Surrogate-model predictions

C2/m TiO(20-1) on Pm-3m FeRh(100) by surrogate r²SCAN+rVV10 → interface separation energy 3.94 J/m^2